Within ML-HSE, IrSiAsP [P21] is found to have an estimated energy gap of 1.18 eV.
Within ML-HSE, Cs5SbH2 [Immm] is found to have an estimated energy gap of 1.24 eV.
Zn2BrCl3 [Pmm2] was studied in ML-HSE, where its estimated energy gap equals 4.43 eV.
Within ML-HSE, Fe(OH)3·H2O [R3] is found to have an estimated energy gap of 4.17 eV.